Machine-learning estimates, not calculations

4H-carborundum (P63mc, No. 186), K on the C site complexed with Ge on the C site | ML-HSE06 | binding energy of the complex for neutral defects (energy released on pairing): 0.61 eV
β-gallia, diffusion of Ga-site P via Ga vacancies, -3 charge state | surrogate r²SCAN | migration barrier: 3.09 eV
zinc blende gallium(III) phosphide, migration of the Ta interstitial, +1 charge state | ML-estimated r²SCAN | migration barrier: 1.6 eV
monoclinic hafnium dioxide, diffusion of Hf-site Fe via Hf vacancies, neutral | estimated r²SCAN | migration barrier: 3.04 eV
baddeleyite (zirconium oxide), Zr-site vacancy complexed with Mo on the Zr site | estimated HSE06 (remark: shallow levels aren't counted) | charge-state transition level (−3/−2) referenced to the VBM: 3.7 eV
corundum (aluminium oxide), P on the Al site complexed with B on the Al site | ML-HSE06 | binding energy of the complex for B_{Al}^{0} + P_{Al}^{-2} -> (B_{Al}–P_{Al})^{-2} (energy released on pairing): 1.07 eV
cubic Y2O3 (Ia-3), Si on Y's site next to interstitial vanadium (V, which isn't a vacancy) | ML-HSE06 | binding energy of the complex for Fermi energy at mid-gap (energy released on pairing): 0.6 eV
C (Fd-3m), B on C's site next to interstitial Cl | estimated HSE06 | binding energy of the complex for neutral defects (energy released on pairing): 4.89 eV
α-quartz silicon dioxide, interstitial H complexed with Al on the Si site | ML-HSE06 (remark: shallow levels aren't counted) | charge-state transition level (0/+1) under the CBM: 7.63 eV
diamond cubic elemental silicon, interstitial Cl complexed with substitutional Zn | ML-HSE06 | binding energy of the complex for Fermi energy at the valence band edge (energy released on pairing): 1.23 eV
alpha-gallium(III) nitride, Na on the Ga site complexed with C on the Ga site | estimated HSE06 | binding energy of the complex for C_{Ga}^{+1} + Na_{Ga}^{-2} -> (C_{Ga}–Na_{Ga})^{-1} (energy released on pairing): 1.67 eV
bixbyite indium sesquioxide, migration of the Ge interstitial, +2 charge state | estimated r²SCAN | migration barrier: 1.29 eV